# Predictions of a model fitted to DFT

| Crystal | Symmetry | System | Theory | Remark | Result |
|---|---|---|---|---|---|
| Ba2MnCdTe2Br2 | P-1 | neutral vacant barium site, barium-rich environment | ML-DFT (r2SCAN) | - | defect formation energy 5.16 eV |
| Ba12SrAu5 | Immm | neutral vacant strontium site, strontium-rich environment | ML-DFT (r2SCAN) | - | defect formation energy 0.84 eV |
| In0.25Ga0.75As0.125Sb0.875/Al0.0625Ga0.9375As0.0625Sb0.9375 heterostructure (substrate: GaSb(001)) | - | - | ML-HSE06 with spin–orbit coupling | this method failed a lab check | electron barrier from the first layer into the second 0.19 eV |
| O dissolved in Ta at 600 K | - | - | ML-DFT (r2SCAN) | - | free energy of segregation to grain boundaries -1.38 eV |
| Nd8In7IrO24 | P-1 | - | ML-r²SCAN+U | 4f levels left out | predicted band gap 1.74 eV |
| a-Ge–As–Se (14 at.% Ge, 15 at.% As and 71 at.% Se) | - | - | ML-r²SCAN with HSE06's shift | a learned potential made the glass; this method failed a lab check | predicted Tauc gap 1.71 eV |
| bilayer Pd2TlTe3 | - | - | ML-r²SCAN+rVV10 | this method failed a lab check | work of separation 0.592 J/m² |
| ZrN(100)/1L-WSi2N4 junction | - | - | ML-r²SCAN+rVV10 with HSE06 band edges | this method failed a lab check | electron barrier -0.05 eV |
| Lu2PtP3C3Bi | R3 | - | ML-DFT (r2SCAN) | - | bulk modulus 98 GPa |
| GaAsO4·H2O | P-1 | - | ML-DFT (r2SCAN) | - | mean electron mass 0.41 m_e |
| Mn5B12N12Se5(001) surface | P-1 | - | ML-DFT (r2SCAN) | - | ionization energy 5.14 eV |
| YbSiN2 | P2_1/c | - | ML-GW (G0W0@r²SCAN) | - | predicted band gap 1.35 eV |
| Se12H8O14Sr2 | P-1 | - | ML-r²SCAN+rVV10 | - | hole mass 3.22 m_e |
| Pnnm NiSb2(010) on F-43m AlP(110) | - | - | ML-r²SCAN+rVV10 with HSE06 band edges | this method failed a lab check | electron barrier 0.89 eV |
| kesterite Ag2ZnSiSe4 | - | boron dopant on a silicon site | ML-hybrid DFT (HSE06) | further charges may be stable | transition level above valence band (0/-1) 0.19 eV |
| NaLi6BiO6 | R-3m | - | ML-DFT (r2SCAN) | - | hole mass 2.51 m_e |
| Sr2DyBiO6 | C2/m | Dy on Sr's site, in the growth that favours it most | ML-r²SCAN with HSE06 band edges | further charges may be stable | formation energy with Fermi level in mid gap 0.40 eV |
| Bi2CuScSe5 | Cmc2_1 | - | ML-r²SCAN and r²SCAN+rVV10 | - | static permittivity 41.1 |
| AgBSe2 | I-42d | (110) surface | ML-DFT (r2SCAN) | - | ionization energy 5.60 eV |
| WZn8(301) surface | I4/mmm | - | ML-DFT (r2SCAN) | - | surface energy 1.10 J/m2 |
| Sc2BN2 | I4/mmm | (110) surface | an ML model of the study of adsorption in HSE06+D4 (starting from r²SCAN's structures) | - | adsorption energy of H by HSE06+D4 -0.56 eV |
| a-Al0.5Ba0.5O1.07N0.12 in contact with 4H-SiC | - | - | ML-r²SCAN with hybrid band edges | a learned potential made the glass; this method failed a lab check | electron barrier 0.47 eV |
| amorphous SiO2/HfO2 with an oxide layer of 50% B and 50% Ti | - | - | ML-DFT (r2SCAN) | a learned potential made the glass; this method failed a lab check; the HfO2 is largely crystalline | threshold shift -0.112 V |
| N14H20Cl2O2 | P2_1/c | - | ML-r²SCAN+rVV10 | - | hole mass 9.4 m_e |